Surrogate-model predictions

compound & symmetry & case & theory & result \\
\hline
CdTe & F-43m & diffusing Cr interstitials with charge +2, zinc-blende & surrogate r2SCAN & activation energy for migration 0.55 eV \\
W & Im-3m & K on the W site paired with a W vacancy, bcc & surrogate r2SCAN & rate-limiting migration barrier 2.19 eV \\
InGaAs2 & P-4m2 & interstitial Sn diffusion, ordered zinc-blende, charge +4 & estimated HSE06 & long-range migration barrier 1.56 eV \\
C & Fd-3m & C-site Te with an adjacent C vacancy in the -2 charge state, diamond-cubic & surrogate HSE06 & migration barrier 10.1 eV \\
ZnTe & - & Sn_i^+2, zinc-blende & ML-predicted r2SCAN & migration barrier 1.03 eV \\
zinc-blende ZnS & - & Ge_Zn–V_Zn complex [0] & ML-HSE06 & activation energy for migration 1.85 eV \\
ZnSe & F-43m & Nb in interstitial configuration in charge state +1, zinc-blende & ML-estimated r2SCAN & energy barrier for diffusion (excluding formation) 1.13 eV \\
bixbyite Sc2O3 & - & Mo in interstitial configuration with charge +1 & ML-predicted HSE06 & migration barrier 1.96 eV \\
GaP & - & Br in interstitial configuration carrying total charge -1, zinc-blende & ML-predicted r2SCAN & migration barrier 0.92 eV \\
HfO2 & - & mobile interstitial Te in the 0 charge state, polar orthorhombic & ML-r2SCAN & diffusion barrier 1.14 eV \\
monoclinic ZrO2 & - & Se_O with a neighbouring V_O [+2] & ML-r2SCAN & long-range migration barrier 2.57 eV \\
rhombohedral YOF & - & S interstitial with charge +2 & ML-predicted r2SCAN & diffusion barrier 1.51 eV \\
SnO2 & P42/mnm & interstitial Sb diffusion, rutile, charge +1 & estimated HSE06 & migration barrier 0.87 eV \\
hafnon, HfSiO4 & - & mobile interstitial Sb, q = +1 & ML-predicted r2SCAN & energy barrier for diffusion (excluding formation) 0.63 eV \\
bixbyite Y2O3 & - & B(Y) diffusing via V(Y) [-3] & ML-predicted r2SCAN & migration barrier 2.17 eV \\
wurtzite GaN & - & Cl(N) diffusing via V(N) carrying total charge +3 & ML-r2SCAN & diffusion barrier 3.93 eV \\
SiC & P63mc & +1 state of mobile interstitial N, 4H & estimated r2SCAN & hopping barrier for long-range diffusion 2.46 eV \\
rhombohedral LiTaO3 & - & Ga_i with charge +1 & estimated r2SCAN & migration energy 1.09 eV \\
zinc blende gallium antimonide & - & interstitial vanadium diffusion, doubly positive & ML-r2SCAN meta-GGA & migration barrier 1.17 eV \\
TiO$_{2}$ & I4$_{1}$/amd & interstitial vanadium diffusion, anatase, q = +2 & ML-estimated DFT-HSE06 & migration barrier 1.42 eV \\
Si2N2O & Cmc21 & C_N + V_N complex in charge state +2, orthorhombic & estimated r2SCAN & migration barrier 3.99 eV \\
CaF2 & Fm-3m & Lu migration by the interstitial mechanism, fluorite-type, charge +3 & ML-HSE06 & energy barrier for diffusion (excluding formation) 2.88 eV \\
HfZrO4 & Pc & Ca in interstitial configuration, q = +2, ordered ferroelectric & ML-predicted r2SCAN & migration barrier 2.11 eV \\
zinc-blende aluminum arsenide & - & diffusion of interstitial vanadium, charge state +2 & ML-predicted r²SCAN & migration barrier 1.69 eV \\
Nb & Im-3m & Re hopping via vacancies, bcc, on Nb's site, paired with a vacancy of Nb & estimated r2SCAN & long-range migration barrier 1.7 eV \\
crystalline InGaZnO4, with Ga and Zn ordered in rows & - & As_i with charge +5 & ML-predicted HSE06 & migration enthalpy 1.96 eV \\
wurtzite BeO & - & +1 state of Nb_Be with a neighbouring V_Be & ML-predicted r2SCAN & long-range migration barrier 2.66 eV \\
germanium & - & H on Ge moving with a neighbouring V_Ge in charge state +1 & ML-HSE06 & migration barrier 1.57 eV \\
Al2O3 & - & +3 state of interstitially diffusing Ta, corundum & surrogate r2SCAN & migration enthalpy 3.48 eV \\
fluorite-type NiSi2 & - & F in interstitial configuration & ML-predicted r2SCAN & diffusion barrier 0.73 eV \\
silicon & - & Cu_i in charge state +2 & ML-r2SCAN & hopping barrier for long-range diffusion 0.3 eV \\
Cu2O & - & Ag on interstitial sites with charge +1, cuprite & ML-predicted r2SCAN & energy barrier for diffusion (excluding formation) 0.27 eV \\